- CaSrBiInO6 (space group P42/nnm): ML-DFT (r2SCAN) me* 0.36 mₑ
- TeN2S2 (space group C2/m): ML-r2SCAN+rVV10 me* 0.37 mₑ
- Ta2NiRuSn2 (space group I-42d): ML-DFT (r2SCAN) me* 0.55 mₑ
- AlLiGeS4 (space group I-4, tetragonal): ML-r2SCAN+rVV10 me* 1.02 mₑ
- MnCuK2Cl6 (space group P1, triclinic): ML-r2SCAN+U me* 5.8 mₑ
- B6H2IBr2N3 (space group P21): ML-r2SCAN+rVV10 me* 2.62 mₑ
- IrRe2O6 (space group P42/mnm, tetragonal): ML-HSE06+SOC me* 1.02 mₑ
- Rb2ZnBr4 (space group P21/c): ML-r2SCAN+rVV10 me* 0.39 mₑ
- MoFeAmCaO6 (space group Pc, monoclinic): ML-r2SCAN+U me* 5.0 mₑ
- BaCaTi4O10 (space group P2): ML-DFT (r2SCAN) me* 1.37 mₑ
- Re3VHo5O16 (space group P21, monoclinic): ML-r2SCAN+U me* 8.5 mₑ
- RbGdN4H8 (space group C2/c, monoclinic): ML-DFT (r2SCAN) me* 0.47 mₑ
- O2RhPSe4 (space group I-4, tetragonal): ML-DFT (r2SCAN) me* 1.01 mₑ
- TaNpMg5YN8 (space group Pmm2, orthorhombic): ML-DFT (r2SCAN) me* 3.2 mₑ
- Cu2MgP2O8 (space group P1, triclinic): ML-DFT (r2SCAN) me* 18.1 mₑ
- Ba2Si2S5(SH)2·H2S (space group Fdd2, orthorhombic): ML-DFT (r2SCAN) me* 0.93 mₑ
- Al4NiB2O10 (space group P1, triclinic): ML-r2SCAN+U me* 23.6 mₑ
- Cu2V3H40N10F25 (space group Pmn21, orthorhombic): ML-DFT (r2SCAN) me* 25.1 mₑ
- Rb2TePPd (space group Immm, orthorhombic): ML-r2SCAN+rVV10 me* 0.77 mₑ
- Cr2Ca3O7 (space group Cmc21, orthorhombic): ML-r2SCAN+U me* 16.8 mₑ
- HfRb2As2S6 (space group P-3, trigonal): ML-r2SCAN+rVV10 me* 1.36 mₑ
- CrMnTeO6 (space group P21212, orthorhombic): ML-r2SCAN+U me* 2.14 mₑ
- Hf2CN2F6 (space group Cmmm, orthorhombic): ML-DFT (r2SCAN) me* 1.55 mₑ
- CoBiO3·H2O (space group P21/c, monoclinic): ML-r2SCAN+U+rVV10 me* 1.12 mₑ
- TiLiNa3SiO6 (space group C2, monoclinic): ML-r2SCAN+U me* 6.2 mₑ
- Si15H14F3N3O3 (space group P3, trigonal): ML-r2SCAN+rVV10 me* 1.67 mₑ
- Sr6Mg2Cr3GaAs4O24 (space group P-1): ML-r2SCAN+U me* 1.95 mₑ
- KTl6GaBr10 (space group Cm): ML-r2SCAN+rVV10 me* 1.03 mₑ
- LaYB2Mo2O12 (space group P21, monoclinic): ML-DFT (r2SCAN) me* 7.5 mₑ
- Cd3MnBa3SeCl16 (space group R32, rhombohedral): ML-r2SCAN+rVV10 me* 9.1 mₑ
- Ag2KAuF6 (space group P-1): ML-DFT (r2SCAN) me* 3.9 mₑ
- AlMn2YSr2O7 (space group C222, orthorhombic): ML-r2SCAN+U me* 0.50 mₑ